We used a machine-learned model to estimate what the named method would give for every value below; these are not calculations or measurements. Some random noise has been added.

Using ML-r2SCAN, we find that the relaxed separation work for the Ag(111)/WB(112) (α-MoB structure) stack with Cl at 2.6 atoms per nm² between the layers (remark: not checked against measurements) is 0.94 J/m².
If ML-r2SCAN is used for an interface holding 0.27 ML of B between Pd(111) and ZnO(10-10) (wurtzite structure) (remark: not checked against measurements), the resulting interfacial work of separation is 2.2 J/m2.
Density functional theory with ML-r2SCAN puts the work of separation for the interface between In(101) and ZrO2(111) (baddeleyite structure) containing F at 3/4 monolayer coverage (remark: not checked against measurements) at 1.1 J/m².
The neutral-pair binding energy (positive when the pair is more stable than its separate neutral parts) that ML-HSE06 assigns to the first-neighbour pair formed by Re occupying one Al site and interstitial Ti in LaAlO3 (R-3c) is 1.9 eV.
Turning to the defect in Ge (Fd-3m) made by adding Mo at an interstitial site to a vacancy decorated with two Ga on adjacent substitutional sites, the ML-HSE06 incremental binding energy (separate cluster and interstitial minus the combined complex, all neutral) amounts to 2.55 eV.
What does ML-r2SCAN give for the relaxed work of separation of a film of Zn(0001) on rutile-type TiO2(110) with Cr at an areal density of 6.5 nm^-2 at the interface (remark: not checked against measurements)? about 1.72 J/m².
ML-HSE06 puts the neutral-interstitial binding energy for a vacancy with three N on neighbouring lattice sites in germanium with interstitial vanadium attached at about 3.9 eV.
In this work, the relaxed work of adhesion for Co(0001) bonded to CaF2(111) (fluorite structure) with 13.1 C atoms per square nanometre in between (remark: this method failed a lab check: a work of adhesion's change between two substrates) at the ML-r2SCAN+rVV10 level is about 0.24 J/m2.
For the relaxed separation work for a film of W(110) on rock salt-type MgO(110) with 12.7 atoms/nm² of Mg at the interface (remark: not checked against measurements), the ML-r2SCAN value is about 1.55 J/m2.
Note on the interface between Be(0001) and rock salt-type KBr(110) containing F at a coverage of 0.57 ML (remark: not checked against measurements): relaxed adhesion energy (work per area to split the interface, minimized over which surface keeps the impurity) with ML-r2SCAN is about 0.3 J/m2.
With exchange and correlation described by ML-r2SCAN+rVV10, the interfacial work of separation (both surfaces relaxed, impurity retained by the one that binds it more strongly) for an overlayer of Co(0001) on Ta-ended TaN(10-11) (tungsten carbide structure) with O impurities at 6.4e14 cm⁻² at the buried interface (remark: this method has passed no lab check, and failed one on pairs that react) is about 1.5 J/m2.
Note that the ML-r2SCAN relaxed interfacial work of separation for an overlayer of Co(0001) on N-ended MoN(11-20) (δ-MoN structure) with H at 2.7 atoms per nm² at the buried interface (remark: not checked against measurements) is 2.40 J/m².
Evaluating the pair binding energy for Nb at an interstitial site directly beside a single Ni interstitial in silicon (remark: all defects neutral) with ML-HSE06 gives 1.1 eV.
In the ML-HSE06 description of BN (F-43m) containing a single Cr atom replacing B and a vacancy on the B sublattice as nearest neighbours, the binding energy (separated minus paired, all defects neutral) is 2.16 eV.
At the ML-r2SCAN level, the relaxed separation energy per unit area for a layer of Co(0001) on a substrate of LaScO3(100) (orthorhombic perovskite structure) with N at 4.4 atoms per nm² sandwiched between them (remark: not checked against measurements) is 1.34 J/m2.
If you need the segregation energy (dopant energy at the best interface site minus that inside the semiconductor) for Ta at an interstitial site at the Si(001) face beneath a layer of Sc3Si5 (remark: an idealized interface), ML-r2SCAN gives -2.0 eV.
Evaluating the separation energy per unit area (after relaxation, impurity kept on the side that minimizes the energy) for a film of Co(0001) on Si2N2O(110) (sinoite structure) with 0.47 ML of F at the interface (remark: not checked against measurements) with ML-r2SCAN gives 1.1 J/m2.
Within ML-r2SCAN, the interfacial segregation energy (energy at the preferred interface site, taking the semiconductor interior as zero) for Bi substituting for Si at the amorphous ErLaO3/Si(001) interface (remark: an idealized interface; a learned potential made the glass) comes to -0.52 eV.
